# Learned estimates of DFT results for real and hypothetical materials (not first-principles results)

Crystal  Symmetry  Method  Estimated VBM–CBM gap [eV]
monoclinic GeKLuS4  P21, no. 4  ML-HSE06 hybrid DFT  3.50
Rb2ZnCl4  Pnma  ML-HSE06 hybrid DFT  6.01
Li10Au3Mo4GaAl2Ni10  C222  ML-DD-r2SCANH with spin-orbit coupling  0.46
tetragonal InOY3  P4/nmm, no. 129  ML-HSE06 hybrid DFT  0.00
tetragonal Cu6S2Si3Te8  P42/m, no. 84  ML-GW (G0W0 from HSE06)  1.47
monoclinic C12H14ClNO2  P21, no. 4  ML-HSE06 hybrid DFT  4.59
Ti5VCrBi  P4/mmm  ML-HSE06 with spin-orbit coupling  0.00
trigonal AgBSeTe  P3m1, no. 156  ML-HSE06 hybrid DFT  1.57